A fitted model's guesses (not first-principles results)

Q: What does ML-DFT-PBEsol give for the (101) facet of barium aluminum germanide (Ba<sub>2</sub>AlGe) (P2<sub>1</sub>/m)?
A: The work function is 2.15 eV.

Q: What does ML-DFT-r2SCAN give for YHfSc<sub>2</sub>Ge<sub>5</sub>B<sub>4</sub> (Pmmm)?
A: The bulk modulus is 127 GPa.

Q: What does ML-r²SCAN+rVV10 give for ruthenium rhodium tungsten oxide (Ru<sub>3</sub>RhW<sub>2</sub>O<sub>14</sub>) (C2)?
A: The formation energy is -1.59 eV/atom.

Task: estimate the ML-DFT-r2SCAN result for the La-Mg-Al-Pt compound LaMg<sub>7</sub>Al<sub>5</sub>Pt<sub>2</sub> (Pmm2).
Answer: phonon-limited resistivity at 300 K 26.3 μΩ cm

Task: estimate the ML-HSE06 with spin–orbit coupling result for the interface of Al<sub>0.6875</sub>Ga<sub>0.3125</sub>As with In<sub>0.375</sub>Ga<sub>0.625</sub>P, (110) orientation, at the in-plane lattice constant of GaAs<sub>0.1875</sub>P<sub>0.8125</sub> (remark: this method failed a lab check).
Answer: hole barrier from the first layer into the second 0.14 eV

Task: estimate the ML-DFT-r2SCAN result for the Y-Ta-In-Co compound Y<sub>3</sub>Ta<sub>6</sub>InCo<sub>10</sub> (P6<sub>3</sub>/mmc).
Answer: bulk modulus 155 GPa

Q: What does ML-HSE06 with spin–orbit coupling give for the interface of Zn<sub>0.5</sub>Cd<sub>0.5</sub>S<sub>0.375</sub>Se<sub>0.625</sub> with AlAs, (001) orientation, at the in-plane lattice constant of In<sub>0.3125</sub>Al<sub>0.6875</sub>P (remark: this method failed a lab check)?
A: The hole barrier from the first layer into the second is -0.55 eV.

Task: estimate the ML-DFT-r2SCAN result for the amorphous ZrO<sub>2</sub>–Nb<sub>3</sub>V interface (remark: a learned potential made the glass).
Answer: unrelaxed work of separation 3.53 J/m²